Estimated by a model fitted to DFT

An As–vacancy defect pair (As_{O}–V_{O}) in HfO2 in Pca2_1 was studied in ML-HSE (remark: shallow levels aren't counted), where its (1+/0) thermodynamic transition level above the valence band edge equals 4.29 eV.

A Sn–Y defect pair (Sn_{B}–Y_{B}) in h-BN in P6_3/mmc was studied in ML-HSE, where its binding energy E_b (Sn_{B} (q = +1) + Y_{B} (q = 0) → (Sn_{B}–Y_{B}) (q = +1), positive if bound) equals 0.37 eV.

A Na–Sc defect pair (Na_{Ga}–Sc_{Ga}) in CuAu-I ordered In0.5Ga0.5As (ordered mixed crystal) was studied in ML-estimated HSE (remark: shallow levels aren't counted), where its (1-/2-) thermodynamic transition level above the valence band edge equals 0.25 eV.

A Fe–N defect pair (Fe_{Si}–N_{O}) in α-quartz SiO2 in P3_221 was studied in ML-estimated HSE (remark: shallow levels aren't counted), where its (1-/2-) thermodynamic transition level below the conduction band edge equals 2.23 eV.

Within estimated HSE, a B–Se defect pair (B_{Ge}–Se_{Ge}) in diamond-cubic Ge is found to have a binding energy E_b (Fermi level at the valence band maximum, positive if bound) of 0.41 eV.

Within ML-estimated r²SCAN, O-vacancy-assisted migration of O-site P in zircon-type HfSiO4 in I4_1/amd (charge state +1) is found to have a migration barrier of 2.44 eV.

Substitutional Ca on the C site neighboring substitutional vanadium on the Si site in 4H-SiC was studied in ML-HSE, where its binding energy E_b (neutral pair from neutral constituents, positive if bound) equals 1.83 eV.

A B–vacancy defect pair (B_{Al}–V_{Al}) in alpha-Al2O3 was studied in ML-predicted HSE (remark: shallow levels aren't counted), where its (1-/2-) thermodynamic transition level above the valence band edge equals 1.85 eV.

Within ML-estimated HSE, a Hf–Mo defect pair (Hf_{W}–Mo_{W}) in tungstenite (WS2) in P6_3/mmc (remark: shallow levels aren't counted) is found to have a (1-/2-) thermodynamic transition level above the valence band edge of 0.6 eV.

Within ML-estimated HSE, a Sn–N defect pair (Sn_{Ga}–N_{i}) in wurtzite GaN in P6_3mc (remark: shallow levels aren't counted) is found to have a (2+/1+) thermodynamic transition level above the valence band edge of 1.15 eV.

Within surrogate HSE, a Cl–K defect pair (Cl_{C}–K_{i}) in C in Fd-3m is found to have a binding energy E_b (Cl_{C} (q = -1) + K_{i} (q = +1) → (Cl_{C}–K_{i}) (q = 0), positive if bound) of 2.94 eV.

Within estimated r²SCAN, Zn-vacancy-assisted migration of Zn-site Ge in wurtzite ZnO in P6_3mc (charge state -2) is found to have a migration barrier of 1.37 eV.

An O–vacancy defect pair (O_{Ge}–V_{Si}) in zinc-blende Si0.5Ge0.5 (ordered mixed crystal) was studied in ML-estimated HSE (remark: shallow levels aren't counted), where its (1-/2-) thermodynamic transition level above the valence band edge equals 0.89 eV.

A Ge–Si defect pair (Ge_{Ga}–Si_{As}) in zinc-blende GaAs was studied in surrogate HSE, where its binding energy E_b (Fermi level at the valence band maximum, positive if bound) equals 0.58 eV.

Sb migration by the vacancy mechanism in Ag in Fm-3m (fcc, on Ag's site, paired with a vacancy of Ag) was studied in ML-predicted r²SCAN, where its migration barrier equals 0.59 eV.

A vacancy of O next to interstitial Cr in ceria (CeO2) in Fm-3m was studied in estimated HSE (remark: shallow levels aren't counted), where its (3+/2+) thermodynamic transition level above the valence band edge equals 2.35 eV.